Surrogate-model predictions (not simulated directly)

amorphous Ga16As7Se54S23; ML-HSE06 hybrid DFT (remark: a learned potential made the glass); estimated E_gap (excl. tail states): 1.93 eV
melt-quenched amorphous Si-Al-Y-Ti-O (cation ratio Si:Al:Y:Ti = 42:36:15:7); ML-HSE06 hybrid DFT (remark: a learned potential made the glass); estimated band gap including tail states: 4.77 eV
melt-quenched amorphous germanium-tellurium-sulfur (26 at.% Ge, 8 at.% Te and 66 at.% S); ML-HSE06 hybrid DFT (remark: a learned potential made the glass); estimated E_gap (excl. tail states): 2.78 eV
melt-quenched amorphous tantalum-arsenic-tellurium-selenium (37 at.% Ta, 35 at.% As, 8 at.% Te and 20 at.% Se); ML-r2SCAN+D3 (remark: a learned potential made the glass); estimated E_gap (excl. tail states): 1.97 eV